Calculated results with some random noise added

| Formula | Symmetry | Case | Theory | Remark | Result |
|---|---|---|---|---|---|
| aluminum oxide | C2/m | S_i migration, θ-phase, neutral | approximate r2SCAN | - | migration barrier (along [0 1 0]) 0.06 eV |
| gallium(III) phosphide | F-43m | interstitial vanadium diffusion, zinc-blende, neutral, unpaired electrons: 5 | approximate r2SCAN | - | migration barrier (in all three dimensions) 1.02 eV |
| SiGe | F-43m | Ag_i migration, ordered zinc-blende, +1 charge state | approximate r2SCAN | - | migration barrier (in all three dimensions) 0.04 eV |
| indium(III) phosphide | F-43m | diffusion of P-site Se via P vacancies, zinc-blende, +2 charge state | approximate r2SCAN | The guest and the vacancy have formal charges of one sign, so they may repel, and be kept together only by the definition | migration barrier (in all three dimensions) 2.34 eV |
| yttrium trifluoride | Pnma | Hf_i migration, orthorhombic, +4 charge state | approximate HSE06 | The lowest form's or the saddle's largest moves, in the smaller cell and then in HSE06, add up to over 0.8 Å, so HSE06's value is less sure | migration barrier (along [0 1 0]) 1.57 eV |
| hafnia | P21/c | diffusion of Hf-site Ta via Hf vacancies, monoclinic, -3 charge state | approximate r2SCAN | - | migration barrier (along [0 0 1]) 3.38 eV |
| stannic oxide | P42/mnm | F_i migration, rutile, +1 charge state | approximate r2SCAN | - | migration barrier (along [1 1 0]) 1.06 eV |
| tungsten | Im-3m | diffusion of W-site Pt via W vacancies, bcc | approximate r2SCAN | - | migration barrier (in all three dimensions) 2.03 eV |
| silicon nitride | P63/m | Au_i migration, β-phase, +1 charge state | approximate r2SCAN | - | migration barrier (along [0 0 1]) 0.32 eV |
| Y3Al5O12 | Ia-3d | Ca migration by the interstitial mechanism, garnet, charge +2 | approximate HSE06 | - | migration barrier (in all three dimensions) 1.27 eV |
| copper(I) oxide | Pn-3m | Zn_i migration, cuprite, neutral | approximate r2SCAN | - | migration barrier (in all three dimensions) 0.43 eV |
| silicon | Fd-3m | N_i migration, diamond-cubic, -1 charge state | approximate r2SCAN | - | migration barrier (in all three dimensions) 0.17 eV |
| STO | I4/mcm | Hf_i migration, tetragonal, +4 charge state | approximate r2SCAN | - | migration barrier (in all three dimensions) 3.17 eV |
| boron nitride | F-43m | As_i migration, zinc-blende, -1 charge state | approximate r2SCAN | - | migration barrier (in all three dimensions) 6.42 eV |
| AlAs | F-43m | B migration by the vacancy mechanism, zinc-blende, on Al's site, paired with a vacancy of Al, charge -3 | approximate r2SCAN | The lowest form's or the saddle's largest moves, in the smaller cell and then in HSE06, add up to over 0.8 Å, so HSE06's value is less sure | migration barrier (in all three dimensions) 2.73 eV |
| IGZO | P2/m | N_i migration, ordered crystalline, -1 charge state | approximate r2SCAN | - | migration barrier (along [0 1 0]) 1.08 eV |
| GeO2 | P3121 | Mn migration by the interstitial mechanism, α-quartz, charge +2, unpaired electrons: 5 | approximate r2SCAN | - | migration barrier (along [0 0 1]) 0.11 eV |
| zirconium orthosilicate | I41/amd | Al_i migration, zircon-type, +3 charge state | approximate HSE06 | - | migration barrier (along [0 0 1]) 0.74 eV |
| TaC | Fm-3m | B migration by the interstitial mechanism, rock-salt | approximate r2SCAN | - | migration barrier (in all three dimensions) 2.02 eV |